# ML estimates for possibly hypothetical materials (not first-principles results)

K2Mg3S4 (space group P2/m)
functional: ML-r²SCAN+rVV10
remark: without LO-TO splitting
highest Γ-point phonon frequency: 413 cm-1

La5Cr2N7 (space group P-1)
functional: ML-DFT (r2SCAN)
remark: without LO-TO splitting
highest Γ-point phonon frequency: 708 cm-1

ordered Sr0.5Ca0.5Zr0.5Ti0.5N2 (space group P-1, triclinic)
functional: ML-DFT (r2SCAN)
remark: without LO-TO splitting
highest Γ-point phonon frequency: 801 cm-1

Y3SbO6 (space group R3)
functional: ML-DFT (r2SCAN)
remark: without LO-TO splitting
highest Γ-point phonon frequency: 600 cm-1